Estimates for ideal, clean interfaces

compound; theory; remark; work of separation W_sep [J m-2]
orthorhombic RuB2(110)/cubic Ba3SnO(110); estimated r2SCAN+rVV10; -; 1.43
tetragonal TaP(001)/cubic RbCaF3(100); estimated r2SCAN+rVV10; this method failed a lab check: work of separation; 1.05
hexagonal LaCu2(0001)/α-Cr2O3(0001); estimated r2SCAN+rVV10; this method failed a lab check: work of separation; 2.93
cubic Mo3Si(100)/monoclinic Nb2Se(001); estimated r2SCAN+rVV10; -; 2.19
Pm-3n Nb3Sn(100) on F-43m ZnS(100); estimated r2SCAN+rVV10; this method failed a lab check: work of separation; 2.5
R-3c LaCuO3(10-14) on I4/mmm Hf3Te2(001); estimated r2SCAN+rVV10; -; 1.37
Chevrel-phase Mo3Te4(01-12)/cubic YZn(100); estimated r2SCAN+rVV10; -; 1.85
Fm-3m ScB12(111) on Fd-3m LaRh2(111); estimated r2SCAN+rVV10; -; 4.47
C15 NdMg2(111)/L12 VIr3(111); estimated r2SCAN+rVV10; -; 3.48
cubic Pd3Sn(100)/cubic LaMg2(100); estimated r2SCAN+rVV10; -; 3.36
P63/mmc Be(0001) on Cmce CoGe2(110); estimated r2SCAN+rVV10; -; 2.86
tetragonal BaWO4(001)/orthorhombic SrSnO3(101); estimated r2SCAN+rVV10; -; 1.34
fcc Pt(100)/rhombohedral MoS2(0001); estimated r2SCAN+rVV10; this method failed a lab check: work of separation; 1.72
fcc Pt(111)/hexagonal perovskite Ba5Nb4O15(0001); estimated r2SCAN+rVV10; this method failed a lab check: work of separation; 0.78
P-3m1 Sm2O2S(0001) on Fm-3m CdF2(111); estimated r2SCAN+rVV10; -; 1.6
cubic Ca(110)/CdSb-type ZnAs(010); estimated r2SCAN+rVV10; this method failed a lab check: work of separation; 2.45
R-3m RbSmO2(0001) on P-421m AgYTe2(100); estimated r2SCAN+rVV10; -; 0.3
Pm-3m ThRh3(110) on P63/mmc WSe2(0001); estimated r2SCAN+rVV10; this method failed a lab check: work of separation; 1.52
cubic ScS(100)/hexagonal GaS(0001); estimated r2SCAN+rVV10; this method failed a lab check: work of separation; 0.41
cubic SrO(100)/vacancy-ordered double perovskite Cs2ZrCl6(100); estimated r2SCAN+rVV10; -; 0.22
hexagonal WN(10-10)/tetragonal YB4(110); estimated r2SCAN+rVV10; -; 2.61
tetragonal ZrH2(101)/orthorhombic SrSn(010); estimated r2SCAN+rVV10; -; 0.87
tetragonal TaO2(110)/tetragonal PbTiO3(100); estimated r2SCAN+rVV10; this method failed a lab check: work of separation; 1.8
P6/mmm LaZn5(0001) on I4/mmm In(001); estimated r2SCAN+rVV10; -; 1.83
cubic TmAu(100)/fcc Co(111); estimated r2SCAN+rVV10; -; 3.51
cubic AlAs(111)A/cubic InP(111)B; estimated r2SCAN+rVV10; -; 2.44
cubic Yb(100)/hexagonal Cd(0001); estimated r2SCAN+rVV10; -; 1.55
cubic TiW(100) [bcc (100)]/B1 NaI(100); estimated r2SCAN+rVV10; this method failed a lab check: work of separation; 0.66
cubic FeNi3(111)/WC-type MoP(10-11); estimated r2SCAN+rVV10; -; 4.23
cubic RbI(110)/monoclinic BaBiO3(111); estimated r2SCAN+rVV10; -; 0.32
orthorhombic Ag2GeS3(100)/half-Heusler HoNiSb(110); estimated r2SCAN+rVV10; -; 1.37
tetragonal Zr3Te(101)/tetragonal MnPd(110); estimated r2SCAN+rVV10; -; 2.85